These calculated values have been blurred a little, so none is exact

## α-Al2O3, one Mg atom in place of a host Al atom adjacent to a vacancy left by a missing Al atom
approximate HSE06 results
remark: Mg_Al–v_Al can rearrange into a lower defect; v_Al can rearrange into a lower defect
pair binding energy at total charge -3: -0.08 eV

## C (Fd-3m), P on C's site next to S on C's site
approximate HSE06 results
fixed-charge binding energy for P_C(0) + S_C(-1) → P_C–S_C(-1): 2.06 eV

## CdTe (F-43m), vacancy-mediated Zn diffusion, zinc-blende, on Cd's site, paired with a vacancy of Cd, charge -2
approximate HSE06 results
diffusion barrier (in all three dimensions): 1.26 eV

## zinc-blende GaAs (F-43m), complex of an In atom occupying a Ga site and O at an As site
approximate HSE06 results
E_B (neutral): 0.73 eV

## diamond-cubic Ge, V_Ge-F_i complex
approximate HSE06 results
energy of the +1/0 transition above the valence band top: -0.11 eV

## bulk 2H-MoS2, Re_Mo-H_i complex
approximate HSE06 results
remark: the donor level of Re_Mo is probably too deep
neutral-state association energy: 0.52 eV

## β-Si3N4, 1NN complex of B on the Si sublattice with Ti at a site normally held by Si
approximate HSE06 results
binding energy for all-neutral constituents: 0.48 eV

## wurtzite AlN, Hf in place of one Al atom next to O in place of one N atom
approximate HSE06 results
complex binding energy for total charge +2: -0.91 eV